Estimates, from a fitted model

For each compound: ML-estimated band gap E_g [electronvolts]; ML-estimated volume per atom [Å³/atom]; ML-estimated bulk modulus B [gigapascals]; ML-estimated thermal expansion coefficient [10⁻⁶/K]; ML-estimated formation enthalpy [eV/atom]
Sr0.09Pb0.91Se (Fm-3m) = 0.39 29 51 20 -0.62
CeGaS3 (Pnma) = 1.8 22 66 12 -1.70
Na2Fe0.3Co0.7H4Se2O10 = 3.1 11.2 43.1 21 -1.24
BiSeF0.27I0.73 = 1.0 30 26.7 21 -0.56
Rb0.98Tl0.02F = 9.2 23 27.2 31 -2.84
Ho3Se6Sm = 1.4 25 69 12 -2.11
Ba2HfS12Tl4Zn6 = 2.4 24 39.6 14 -1.14
Ba2Mn0.94Mg0.06Ag1.86Se2O2 = 1.2 20 61 16 -1.73
CsMg0.75Zn0.25I3 (P63/mmc) = 4.3 42 12.3 37 -1.46
RbHo2Cu0.96Ag0.04Se4 = 1.6 26 49.2 15 -1.69
Nd3Y5O12 = 5.1 15.3 145 9 -3.86
Ba2NaCu2.7K0.3S5 = 0.9 22 46.2 21 -1.25
Ag0.15Cu0.85Rh2O4 = 0.9 10.9 169 7.7 -0.88
Ca3Si0.62Sn0.38O = 0.74 22 67 15 -1.71
S4SrY2 = 3.0 24 68 12 -2.44
Ho9NaO14 = 5.8 14.2 146 9 -3.78
InO2Rb = 3.6 15.4 97 13 -1.82
La4InSb0.5P0.5S9 = 2.3 24 56 12 -1.84
Mg2Y3Sb3O14 = 4.7 11.9 167 8 -2.80
Al0.48Fe1.46In0.03Eu0.03O3 = 2.2 10.2 201 9 -2.13
K1.5Cs0.5Nd2Ti3O10 = 3.4 13.3 114 12 -3.29
Mo0.43W0.57S2 = 2.0 17.8 54 7.2 -0.94
SmScO2.82N0.18 = 4.7 12.8 174 9 -3.77
Ge2Hg3Na2O8 = 3.0 14.5 66 14 -1.36